Machine-learning estimates, not calculations

cubic Fe(100) with a tetragonal MoSi2(001) overlayer was studied in ML-r2SCAN+rVV10, where its W_sep equals 4.54 J m-2.

Within ML-r2SCAN+rVV10, Pm-3m HoRh(110) on P-4m2 Si3Ge(112) [diamond structure (110)] (remark: this method failed a lab check: work of separation) is found to have a W_sep of 2.95 J m-2.